Estimates, from a fitted model

Columns: ML-estimated incompressibility [gigapascals]; ML-estimated α_L [10⁻⁶ K⁻¹]; ML-estimated thermal conductivity [W/(m K)]; ML-estimated Debye temperature [kelvin]
Al(MnNi)2, 107 14.2 25.0 389
Re₀.₆₈Fe₀.₃₂, 323 7.4 23.3 396
CsAlS2, 21.5 22.9 1.49 187
AsO, 15.5 33.7 3.71 219
In2Pd2O7, 213 7.7 8.4 450
LuMnAsO (space group P4/nmm), 81 12.6 4.06 270
TbIrGe3, 120 11.3 15.4 287
Lu₆Te, 53 10.8 7.1 181